Surrogate-model predictions

gallium mononitride (GaN), F-Se pair ($\mathrm{F_{i}}$–$\mathrm{Se_{N}}$) by estimated hybrid DFT (HSE06) -> binding energy (positive if they attract) (Se_N(+1) + F_i(-1) → Se_N–F_i(0)) 0.66 eV
2H-moly disulfide, Nb-Hf pair ($\mathrm{Nb_{Mo}}$–$\mathrm{Hf_{Mo}}$) by surrogate hybrid DFT (HSE06) -> binding energy (positive if they attract) (Hf_Mo(0) + Nb_Mo(-1) → Hf_Mo–Nb_Mo(-1)) -0.04 eV
α-aluminum(III) oxide [No. 167], Na-Co pair ($\mathrm{Na_{i}}$–$\mathrm{Co_{i}}$) by surrogate hybrid DFT (HSE06) -> binding energy (positive if they attract) (Co_i(-1) + Na_i(+1) → Co_i–Na_i(0)) 1.09 eV
rutile tin(IV) oxide, Sn-vacancy-assisted migration of Sn-site Fe, -3 charge state by ML-estimated hybrid DFT (HSE06) -> migration barrier 2.79 eV
α-quartz SiO2 [P3221], C on O's site next to Cd on Si's site by ML-predicted hybrid DFT (HSE06) (remark: shallow levels aren't counted) -> transition level above valence band (-1/-2) 5.63 eV
m-hafnium(IV) oxide, Nb-Cu pair ($\mathrm{Nb_{Hf}}$–$\mathrm{Cu_{Hf}}$) by surrogate hybrid DFT (HSE06) -> binding energy (positive if they attract) (Cu_Hf(-2) + Nb_Hf(+1) → Cu_Hf–Nb_Hf(-1)) 0.77 eV
aluminium nitride (AlN), H-Co pair ($\mathrm{H_{i}}$–$\mathrm{Co_{i}}$) by ML-hybrid DFT (HSE06) -> binding energy (positive if they attract) (Co_i(+1) + H_i(-1) → Co_i–H_i(0)) 1.07 eV
cubic boron nitride, Sb-N pair ($\mathrm{Sb_{B}}$–$\mathrm{N_{B}}$) by ML-predicted hybrid DFT (HSE06) (remark: shallow levels aren't counted) -> transition level above valence band (+1/0) 3.63 eV
β-gallium sesquioxide [No. 12], Ti-P pair ($\mathrm{Ti_{Ga}}$–$\mathrm{P_{O}}$) by ML-estimated hybrid DFT (HSE06) -> binding energy (positive if they attract) (P_O(+3) + Ti_Ga(+1) → P_O–Ti_Ga(+4)) -0.96 eV
monoclinic zirconium(IV) oxide, Cl-Ba pair ($\mathrm{Cl_{i}}$–$\mathrm{Ba_{Zr}}$) by ML-hybrid DFT (HSE06) -> binding energy (positive if they attract) (Ba_Zr(-2) + Cl_i(+1) → Ba_Zr–Cl_i(-1)) 1.14 eV
3C-SiC [F-43m], C on Si's site next to Cl on C's site by ML-estimated hybrid DFT (HSE06) -> binding energy (positive if they attract) (C_Si(0) + Cl_C(+1) + e⁻ → C_Si–Cl_C(0)) 2.43 eV
zircon-type hafnium(IV) silicate, vacancy-Ge pair ($\mathrm{V_{O}}$–$\mathrm{Ge_{Si}}$) by ML-predicted hybrid DFT (HSE06) -> binding energy (positive if they attract) (Ge_Si(0) + v_O(0) → Ge_Si–v_O(0)) 1.45 eV